Within ML-r²SCAN, Ba1 Ga5 Pd1 Pt1 (space group No. 44) is found to have a reflectivity (450 nm) of 55.8 %.